# Predictions of a model fitted to DFT for real and hypothetical materials (not calculations)

[ML-r²SCAN] Y2PdIn3 (Pmm2): real part of the dielectric constant at a wavelength of 633 nm = -2
[ML-r²SCAN] Y4Mg2ZrTa6Co32 (R-3m): real part of the dielectric constant at a wavelength of 633 nm = -3
[ML-r²SCAN] PdAu3Sn (P21/m): real part of the dielectric constant at a wavelength of 633 nm = -10
[ML-r²SCAN] Mg3RhZn (Pmmn): real part of the dielectric constant at a wavelength of 633 nm = -8
[ML-r²SCAN] Y2BOs2RuRh3 (I4/mmm): real part of the dielectric constant at a wavelength of 633 nm = -3
[ML-r²SCAN] LaMgCu4In2 (P4/mmm): real part of the dielectric constant at a wavelength of 633 nm = -9
[ML-r²SCAN] AlRuPt2 (P4/mmm): real part of the dielectric constant at a wavelength of 633 nm = -5
[ML-r²SCAN] SrPt3Ge (P4mm): real part of the dielectric constant at a wavelength of 633 nm = -6